Task: estimate the ML-r2SCAN+rVV10 result for single-layer BiOI contacted by Td-WTe₂.
Answer: work of adhesion W_adh for rigid separation 0.21 J m-2

Task: estimate the ML-r2SCAN+rVV10 result for single-layer MoSe₂ contacted by VS₂.
Answer: work of adhesion W_adh for rigid separation 0.35 J m-2

Task: estimate the ML-r2SCAN+rVV10 result for Cs4HgSb2S8 in P-1.
Answer: mh* 5.4 m₀

Task: estimate the ML-r2SCAN result for ZrZn₁₅Se₁₆ in R3m.
Answer: formation energy from the elements -0.85 eV/atom

Task: estimate the ML-RPBE result for the (111̄) surface of Tl₃Mg₄ in C2/c.
Answer: work function Φ 3.60 eV

Task: estimate the ML-r2SCAN result for the (110) surface of In₂RuLa₅ in Pbam.
Answer: work function Φ 2.88 eV

Task: estimate the ML-r2SCAN+rVV10 result for the (202̄5) surface of BiIr₂Si in P6̄m2.
Answer: work function Φ 4.57 eV

Task: estimate the ML-r2SCAN result for Zn₅Mg in P6/mmm.
Answer: ħω_p 7.32 eV

Task: estimate the ML-r2SCAN result for ordered Ca₀.₅Sr₁.₅ScN₃ in R3m.
Answer: estimated E_gap 0.00 eV

Q: What does ML-r2SCAN give for the (112) surface of Mn₄SiBi₂ in I4/mcm?
A: The surface energy per unit area is 0.63 J m-2.

Q: What does ML-HSE06 give for BiYbSr₃O₆ in R3̄c?
A: The estimated E_gap is 3.22 eV.

Task: estimate the ML-HSE06 on a learned potential's paths result for copper vacancy hopping in ZrHgCu₂S₄ in Pmn2₁ (ion charge: 1, path: the easiest).
Answer: migration energy 0.77 eV

Task: estimate the ML-r2SCAN result for Va_O⁰ in VRuBaO₆ in P312 (O-rich).
Answer: energy of formation 2.52 eV

Q: What does ML-r2SCAN give for amorphous Ag53In40Zn7 oxide (remark: a learned potential made the glass)?
A: The static relative permittivity is 16.1.

Task: estimate the ML-r2SCAN+rVV10 with HSE06 band edges result for Pnnm FeSe2(101) on Ia-3 Sc2O3(110).
Answer: valence band offset of the film with respect to the substrate 2.08 eV

Task: estimate the ML-r2SCAN result for Hf6Fe7As3W3 in Pnma.
Answer: ρ(300 K) 118 μΩ·cm

Q: What does ML-r2SCAN with hybrid band edges give for the a-Si₀.₆In₀.₄N₁.₂/Ga₂AsSb interface (remark: a learned potential made the glass; this method failed a lab check)?
A: The conduction band offset of the insulator with respect to the semiconductor is 0.83 eV.

Task: estimate the ML-r2SCAN result for a Si₃Cu gate on a-ZrO₂ (remark: a learned potential made the glass; this method failed a lab check).
Answer: EWF 3.85 eV

Q: What does ML-r2SCAN+U give for β-FeB₄O₇ (remark: without LO-TO splitting)?
A: The highest-frequency Γ mode without LO–TO splitting is 1194 cm^-1.

Task: estimate the ML-r2SCAN+rVV10 result for a-Ti–Nb–La–Si–O (17.7 at.% Ti, 7.6 at.% Nb, 4.6 at.% La, 3 at.% Si and 67.2 at.% O) (remark: a learned potential made the glass).
Answer: dens. 4.39 g/cm3

Task: estimate the ML-PBEsol result for the (010) surface of Ag₂SiSe₃ in Cm.
Answer: surface energy per unit area 0.27 J m-2

Task: estimate the ML-r2SCAN result for K solute in Pt at 700 K.
Answer: grain boundary segregation free energy -1.28 eV

Task: estimate the ML-r2SCAN+rVV10 result for Sc₂ZnO₄ in Cm.
Answer: direction-averaged phonon thermal conductivity of the isotopically pure crystal at 300 K from the Boltzmann transport equation with r2SCAN 9.6 W/(m·K)

Task: estimate the ML-r2SCAN+rVV10 result for the (201) surface of BiSbTe in Pnma.
Answer: surface energy per unit area 0.40 J m-2

Task: estimate the ML-r2SCANh result for ordered K₀.₂₅Na₀.₇₅Co₂Te₂ in Cmm2.
Answer: high-frequency dielectric constant ε∞ 9.6

Task: estimate the ML-r2SCAN result for Ni₂Mn₂YN in P4/mmm.
Answer: K0 136 GPa

Q: What does ML-r2SCAN+U give for MoAl₂ScO₆ in R3̄m?
A: The mh* is 5.2 m₀.

Q: What does ML-r2SCAN+rVV10 give for the CuSe₂(010) (Pnnm)/PaN(100) (Fm3̄m) interface (remark: this method failed a lab check)?
A: The work of separation per unit area is 2.81 J m-2.

Q: What does ML-r2SCAN+rVV10 with HSE06 band edges give for P3121 GaPO4(0001) on I4/mmm Ba2HfS4(001)?
A: The valence band offset of the film with respect to the substrate is -2.27 eV.

Q: What does ML-r2SCAN+rVV10 give for a-PbAgTe (atomic ratio Pb:Ag:Te = 34:18:48) (remark: a learned potential made the glass)?
A: The dens. is 7.50 g/cm3.

Task: estimate the ML-r2SCAN+rVV10 result for Mn₅CN₂ in Pmna.
Answer: formation energy from the elements -0.32 eV/atom

Q: What does an ML model of a dielectric-dependent hybrid + spin-orbit coupling give for the interface of Sr₀.₅Ba₀.₅TiO₃ with Sr₀.₅Ca₀.₅Zr₀.₅Hf₀.₅O₃, coherently strained to (001)-oriented PbTiO₃ (remark: this method failed a lab check)?
A: The conduction band offset of the second layer with respect to the first layer is 2.14 eV.